{"formula": "Ge₈Ru₇Ti₉", "sg": "Pm", "xc": "ML-r²SCAN", "predicted band gap [eV]": 0.00}